Surrogate-model predictions

{"compound": "cubic ZrRu (100)/fluorite-type HgF2 (111) interface", "method": "surrogate r2SCAN+rVV10", "remark": "this method failed a lab check: work of separation", "work of separation [J/m²]": 4.96}
{"compound": "hexagonal TaB2 (10-12)/M'-GdTaO4 (010) interface", "method": "surrogate r2SCAN+rVV10", "remark": "this method failed a lab check: work of separation", "work of separation [J/m²]": 1.43}
{"compound": "orthorhombic V2B3 (010)/orthorhombic Pd3B (110) interface", "method": "surrogate r2SCAN+rVV10", "work of separation [J/m²]": 3.96}
{"compound": "Fm-3m Tl2PtCl6(110) on Fm-3m NaH(100)", "method": "surrogate r2SCAN+rVV10", "work of separation [J/m²]": 0.29}
{"compound": "orthorhombic NiSi (001)/kagome CoSn (10-10) interface", "method": "surrogate r2SCAN+rVV10", "work of separation [J/m²]": 3.21}
{"compound": "kesterite Cu2ZnGeTe4 (001)/orthorhombic PtGeSe (010) interface", "method": "surrogate r2SCAN+rVV10", "work of separation [J/m²]": 0.8}
{"compound": "tetragonal Zr5Te4 (110)/orthorhombic SrCaGe (101) interface", "method": "surrogate r2SCAN+rVV10", "remark": "this method failed a lab check: work of separation", "work of separation [J/m²]": 0.89}
{"compound": "bcc Na (110)/orthorhombic Rh2S3 (010) interface", "method": "surrogate r2SCAN+rVV10", "remark": "this method failed a lab check: work of separation", "work of separation [J/m²]": 1.6}